α-Ga(100)/monoclinic ZnV2O6(201) stack; ML-r2SCAN+rVV10; shortest distance across: 1.97 Å
cubic SrS(100)/orthorhombic ScAlN2(100) [wurtzite (11-20)] stack; ML-r2SCAN+rVV10; shortest distance across: 2.49 Å
P63mc InN(10-10) on F-43m ZrCoBi(110); ML-r2SCAN+rVV10; shortest distance across: 1.97 Å
P4/mcc NbTe4(110) on R-3m Bi(0001); ML-r2SCAN+rVV10; shortest distance across: 3.24 Å
B2 ErMg(110)/α-BiNbO4(010) stack; ML-r2SCAN+rVV10; shortest distance across: 2.00 Å
hexagonal WC(11-20)/trigonal Ge2Sb2Te5(0001) stack; ML-r2SCAN+rVV10; shortest distance across: 2.55 Å
rhombohedral KNdS2(10-14)/rock-salt LiF(100) stack, lattice match 2; ML-r2SCAN+rVV10; shortest distance across: 2.53 Å
F-43m AlSb(110) on P63mc ZnS(0001)A; ML-r2SCAN+rVV10; shortest distance across: 2.27 Å
Fm-3m CaF2(111) on Fm-3m SrO(100); ML-r2SCAN+rVV10; shortest distance across: 2.49 Å
fcc Cu(100)/trigonal Tm2O2S(0001) stack; ML-r2SCAN+rVV10; shortest distance across: 2.08 Å
orthorhombic Ca3SiO(100)/hexagonal BeO(11-20) stack; ML-r2SCAN+rVV10; shortest distance across: 2.42 Å
hexagonal Nb3Te4(10-10)/hexagonal AlN(10-10) stack; ML-r2SCAN+rVV10; shortest distance across: 2.16 Å